1. Ir5Zn6 [No. 71]: ML-r2SCAN (remark: probably metallic, and in good metals electrons carry most of the heat) minimum lattice thermal conductivity 0.8 W/(m K)
2. InMg2 [P63/mmc]: ML-r2SCAN (remark: probably metallic, and in good metals electrons carry most of the heat) minimum lattice thermal conductivity 0.57 W/(m K)
3. LaY2Pt [No. 123]: ML-r2SCAN (remark: probably metallic, and in good metals electrons carry most of the heat) minimum lattice thermal conductivity 0.43 W/(m K)
4. Sc5Co4Cu [P4/mmm]: ML-r2SCAN (remark: probably metallic, and in good metals electrons carry most of the heat) minimum lattice thermal conductivity 1.1 W/(m K)
5. Y3Mg3IrRu [Pm]: ML-r2SCAN (remark: probably metallic, and in good metals electrons carry most of the heat) minimum lattice thermal conductivity 0.59 W/(m K)
6. Cu3O2Se [Imm2]: ML-r2SCAN (remark: probably metallic, and in good metals electrons carry most of the heat) minimum lattice thermal conductivity 0.82 W/(m K)
7. Ba5Si2In [I4/mcm]: ML-r2SCAN (remark: probably metallic, and in good metals electrons carry most of the heat) minimum lattice thermal conductivity 0.30 W/(m K)
8. CrMn2Te4 [C2/m]: ML-r2SCAN (remark: probably metallic, and in good metals electrons carry most of the heat) minimum lattice thermal conductivity 0.47 W/(m K)